Properties predicted by machine learning for materials that may not exist (not first-principles results).

Li4MnCl6F (space group I-4m2) / ML-r²SCAN+U / magnetisation 0.202 T
I-4 Ni3P(110) on P63/mmc CaIn2P2(0001) / ML-r²SCAN+rVV10 / shortest distance across 2.45 Å
CuAl2S4 (space group Cccm) / ML-r²SCAN, of the electrons alone, at long wavelengths / refractive index 2.80
Ti9MnSe2Cl21 (space group P3) / ML-r²SCAN+U+rVV10 / net magnetic moment 0.143 μB/atom
Rh(001) on LiAlO2(100) (γ-LiAlO2 structure) / ML-r²SCAN+rVV10 / spacing 2.18 Å
tetragonal VPd12Sn3 (space group P4/mmm) / ML-DFT (r2SCAN) / interband ε2 (0.5 eV) 49
hexagonal SmAuHg (space group P-62m) / ML-DFT (r2SCAN) / rms Fermi velocity 4.50 ×10⁵ m/s
Cu3TaTe4 (space group P-43m) / ML-r²SCAN shifted to the HSE06 gap / direct absorption at 589 nm 0.1 per μm
trigonal PaGe2BiMoO9 (space group P-31c) / ML-r²SCAN+U / hole mass (in the ab plane) 2.73 m_e
Hg4Te3Se (space group Pmn21) / ML-r²SCAN+rVV10 / elastic constant (C33) 69 GPa
orthorhombic Cr4AlB4 (space group Immm) / ML-DFT (r2SCAN) / hydrostatic bulk modulus 234 GPa
monoclinic Ni2InAl6 (space group C2/m) / ML-DFT (r2SCAN) / interband ε2 (5 eV) 6.27
orthorhombic V5ZnSb2Pd3 (space group Pmmm) / ML-DFT (r2SCAN) / transverse sound speed 2.48 km/s
NiSi2(110) (fluorite type) covered by Cr(110) / ML-r²SCAN+rVV10 (remark: this method failed a lab check) / contact angle 75 degrees
tetragonal Nb8Sn (space group I4/mmm), neutral vacancy on the Nb sublattice, Nb-rich conditions / ML-DFT (r2SCAN) / change of net moment 0.00 μB
amorphous Zn72W20Si8 oxide / ML-r²SCAN+rVV10 (remark: a learned potential made the glass) / mean bond length 1.926 Å
monoclinic FrNaF2 (space group C2/c) / ML-hybrid DFT (HSE06) / predicted least direct gap with spin-orbit coupling 6.92 eV
tetragonal Sc2WCoOs4B2 (space group P4/mbm) / ML-DFT (r2SCAN) / cohesive energy 7.03 eV/atom
trigonal Fr3BaCd2GeBr13 (space group P-3m1) / ML-r²SCAN+rVV10 shifted to the HSE06 gap / predicted onset above band gap 0.280 eV
Hf2Cr4In2SnSe9 (space group P4mm) / ML-DFT (r2SCAN) / elastic constant (C11) 94 GPa
SrBi3 (space group C2/m) / ML-r²SCAN+rVV10 / transverse sound speed 1.35 km/s
tetragonal BaAl2ZrO6 (space group I4/mmm), H interstitial, growth conditions giving the lowest defect formation energy / ML-r²SCAN with HSE06 band edges (remark: further charges may be stable) / formation energy with Fermi level at valence band top (charge +1) -1.60 eV
monoclinic TlMnO (space group C2/m) / ML-r²SCAN+U / Young's modulus 37.2 GPa
orthorhombic Y2CuGa3 (space group Pmm2) / ML-DFT (r2SCAN) / least unscreened plasma energy over polarisations 3.92 eV
cubic PtRhB (space group F-43m) / ML-DFT (r2SCAN) / states at Fermi level 0.466 per eV per atom
cubic Zn7Ni (space group Fm-3m) / ML-DFT (r2SCAN) / vibrational free energy (100 K) 20.5 meV/atom
ThS2(100)/GaSe(0001) [P6_3/mmc] heterointerface / ML-r²SCAN+rVV10 with HSE06 band edges / conduction offset (film less substrate) -1.44 eV
hexagonal WCoSe2S2 (space group P-6m2) / ML-r²SCAN+rVV10 / hydrostatic bulk modulus 34 GPa
orthorhombic Ca4TeO3 (space group Cmmm) / ML-r²SCAN+rVV10 / distance to the next conduction band 0.55 eV
orthorhombic Na2ScLaF8 (space group Pmmm) / ML-hybrid DFT (HSE06) / predicted least direct gap 8.60 eV
tetragonal Sr11Ge4N6 (space group P4/nbm) / ML-DFT (r2SCAN) / longitudinal sound speed 4.65 km/s
trigonal Ce2N2S (0001) (space group P-3m1), from the bulk band edges / ML-DFT (r2SCAN) / electron affinity 5.03 eV